Predictions of a model fitted to DFT for real and hypothetical materials (not first-principles results):

ordered In0.25Ga0.75P (P-43m), substitutional Ni impurity at the Ga site by ML-HSE06 (remark: further charges may be stable) => E(-1/0) - E_VBM 0.30 eV